Ti₄CoPd(001) (P4/mmm, #123) / ML-r²SCAN / H₂O adsorption energy (r2SCAN) -0.89 eV
amorphous Al₂₅.₃Hf₆.₇Si₃.₄Ta₁.₉O₆₂.₈ / ML-r²SCAN+rVV10 (remark: a learned potential made the glass) / elastic modulus 145 GPa
amorphous Si–La–O–N (28.3 at.% Si, 9.4 at.% La, 45.5 at.% O and 16.8 at.% N) / ML-r²SCAN (remark: a learned potential made the glass) / energy of formation -2.57 eV per atom
TaPd3 on InAlAs2(001) / ML-r²SCAN / γ_int 0.59 J/m^2
AlN(0001)A (P6₃mc)/AlSb(110) (F-43m) interface / ML-r²SCAN+rVV10 (remark: this method failed a lab check) / work of interfacial separation 1.96 J/m^2
In₀.₈₇₅Ga₀.₁₂₅As₀.₂₅P₀.₇₅/GaAs₀.₄₃₇₅P₀.₅₆₂₅ heterojunction on InP(001) / ML-HSE06 + spin-orbit coupling (remark: this method failed a lab check) / barrier height for electrons going from In₀.₈₇₅Ga₀.₁₂₅As₀.₂₅P₀.₇₅ to GaAs₀.₄₃₇₅P₀.₅₆₂₅ 0.25 eV
BaAu₂GeSe₄ (I222, #23) / ML-r²SCAN+rVV10 / predicted band gap 0.64 eV
CuGa₃P₂S₂ (P-4m2, #115), Si_Ga center / ML-r²SCAN+rVV10 with HSE06 band edges (remark: further charges may be stable) / ε(+/0) − E_v 1.72 eV